TlSeBr (Pmmn), interstitial H
functional: an ML model of the study of a defect (r²SCAN+rVV10, against HSE06's band edges)
remark: further charges may be stable
defect's formation energy in mid-gap, under the growth that favours it: 0.96 eV